Estimates for ideal, clean interfaces

formula, theory, remark, interfacial work of separation [J m⁻²]
MgSe₂(100) on a NaTmS₂(0001) substrate, ML-r2SCAN+rVV10, -, 0.35
P4/mmm MnIr(110) on Fm-3m LiF(100), ML-r2SCAN+rVV10, this method failed a lab check: work of separation, 0.52
PtCoO₂(112̄0) on a NiSi(111) substrate, ML-r2SCAN+rVV10, -, 3
ZrW₂(110) on a La₂TiO₅(001) substrate, ML-r2SCAN+rVV10, this method failed a lab check: work of separation, 2.35
ErAs(100) on a Cd(101̄1) substrate, ML-r2SCAN+rVV10, -, 1.07
YH₂(111) on a CoSi₂(111) substrate, ML-r2SCAN+rVV10, -, 2.75
Fm-3m Co2MnGe(111) on P63/mmc C(0001), ML-r2SCAN+rVV10, -, 0.75
YB₂(112̄0) on a Ba₂Nb₅O₉(001) substrate, ML-r2SCAN+rVV10, -, 1.84
Ta(100) on a KHgF₃(100) substrate, ML-r2SCAN+rVV10, this method failed a lab check: work of separation, 4.57
In(110) on a ScAs(100) substrate, ML-r2SCAN+rVV10, -, 0.91
TiH₂(101) on an AlSb(100) substrate, ML-r2SCAN+rVV10, this method failed a lab check: work of separation, 1.09
P-6m2 WC(10-11) on Pnma Ni2Si(100), ML-r2SCAN+rVV10, -, 4.76